Estimated by a model fitted to DFT

We ran surrogate r²SCAN+rVV10 on the β-Ba2TiO4(010)/orthorhombic AlGaN2(010) [wurtzite (10-10)] interface and found that its interfacial work of separation is 1.2 J m-2.
We ran surrogate r²SCAN+rVV10 on Pnnm CuSe2(101) on Fm-3m NbC(100) and found that its interfacial work of separation is 1.1 J m-2.
We ran surrogate r²SCAN+rVV10 on the Ti-terminated Mn5Si3-structured Ti5Si3(0001)–Bi(0001) interface (remark: this method has passed no lab check, and failed one on pairs that react) and found that its interfacial work of separation is 2 J m-2.
When the tetragonal K2PdCl4(001)/marcasite-type OsSb2(101) interface is calculated with surrogate r²SCAN+rVV10, the interfacial work of separation is 0.3 J m-2.
We ran surrogate r²SCAN+rVV10 on the B2 PrMg(100)/cubic ZrRu(111) interface and found that its interfacial work of separation is 3.5 J m-2.
When the orthorhombic SiSe2(110)/cubic ZrOS(100) interface is calculated with surrogate r²SCAN+rVV10, the interfacial work of separation is 0.6 J m-2.
We ran surrogate r²SCAN+rVV10 on Pm-3m RuAl(111) on P4/nmm SrHBr(001) (remark: this method failed a lab check: work of separation) and found that its interfacial work of separation is 0.7 J m-2.
When P63/mmc V2GaC(0001) on P4/mmm TiAl(110) is calculated with surrogate r²SCAN+rVV10, the interfacial work of separation is 4.2 J m-2.
When the monoclinic ZrTe3(001)/tetragonal Sn(100) interface is calculated with surrogate r²SCAN+rVV10, the interfacial work of separation is 0.5 J m-2.
When the monoclinic NbTe2(10-1)/hexagonal Cd(0001) interface is calculated with surrogate r²SCAN+rVV10, the interfacial work of separation is 0.5 J m-2.
When the C49 ZrSi2(001)/rhombohedral Bi3Se4(0001) interface is calculated with surrogate r²SCAN+rVV10, the interfacial work of separation is 1.1 J m-2.
We ran surrogate r²SCAN+rVV10 on Fm-3m Co2MnSi(111) on P63/mmc Zr3Al3C5(0001) and found that its interfacial work of separation is 3.4 J m-2.
When Pm-3m HoRh(111) on Fd-3m LaPt2(111) is calculated with surrogate r²SCAN+rVV10, the interfacial work of separation is 3.1 J m-2.
When Pmmn Cu3Ge(001) on P63/mmc Os(10-10) is calculated with surrogate r²SCAN+rVV10, the interfacial work of separation is 4.7 J m-2.
When Pnma TiSi(001) on P63mc ZnS(10-10) [4H polytype] is calculated with surrogate r²SCAN+rVV10 (remark: this method failed a lab check: work of separation), the interfacial work of separation is 1.3 J m-2.
We ran surrogate r²SCAN+rVV10 on the tetragonal Pd4S(110)/η′-Cu6Sn5(001) interface and found that its interfacial work of separation is 3.4 J m-2.
When the tetragonal ZrO2(100)/tetragonal BiOF(001) interface is calculated with surrogate r²SCAN+rVV10, the interfacial work of separation is 0.8 J m-2.
When the rhombohedral RbLaS2(10-14)/cubic C(110) interface is calculated with surrogate r²SCAN+rVV10, the interfacial work of separation is 0.9 J m-2.
We ran surrogate r²SCAN+rVV10 on the rutile RuO2(100)/sulvanite-type Cu3VSe4(110) interface (remark: this method failed a lab check: work of separation) and found that its interfacial work of separation is 1 J m-2.
We ran surrogate r²SCAN+rVV10 on Fm-3m TaC(100) on P42/mnm RuO2(100) and found that its interfacial work of separation is 2.1 J m-2.
When the hexagonal Ta2AlC(0001)/rhombohedral CuInO2(11-20) interface is calculated with surrogate r²SCAN+rVV10 (remark: this method failed a lab check: work of separation), the interfacial work of separation is 3.5 J m-2.
We ran surrogate r²SCAN+rVV10 on the AuCu3-type TmIn3(111)/hexagonal NiSb(10-10) interface and found that its interfacial work of separation is 1.4 J m-2.
We ran surrogate r²SCAN+rVV10 on the D0a TaNi3(001)/monoclinic As2Te3(100) interface (remark: this method failed a lab check: work of separation) and found that its interfacial work of separation is 2 J m-2.
We ran surrogate r²SCAN+rVV10 on the monoclinic HfTe3(001)/tetragonal ZnF2(100) interface (remark: this method failed a lab check: work of separation) and found that its interfacial work of separation is 0.2 J m-2.